Rough figures, taken from calculations and perturbed at random.

In this work, the segregation energy relative to the bulk for sample 17 of the junction between amorphous Ti0.50Si0.50 and the underlying Si with one As atom in an interstice of the film (site 3, coordination shell of 4 Ti and 4 Si) at the approximate r2SCAN (Ansatz, on VASP's structure) level is about -0.35 eV.
Here the segregation energy relative to the bulk for Ga_Ge on the film side of the a-Ti0.33(Si,Ge)0.67/Si0.5Ge0.5 contact (sample 3, site 6, neighbors: 3 Ti + 1 Ge + 2 Si) is given by approximate HSE06 + SOC as about -0.8 eV.
When the P dopant occupying Si site 1 in layer 3 of an amorphous Ti0.33(Si,Ge)0.67 contact to Si0.5Ge0.5 (3 Ge and 1 Si nearest neighbors, sample 4) is treated with approximate r2SCAN (VASP, relaxed), the segregation energy relative to the bulk is about -0.13 eV.
Based on approximate r2SCAN (VASP, relaxed), the segregation energy relative to the bulk for substitutional S on the Ge site coordinated by 3 Ti and 4 Ge (site 6) in an amorphous Ti0.50(Si,Ge)0.50 contact layer on Si0.5Ge0.5 (sample 1) is estimated at -2.16 eV.
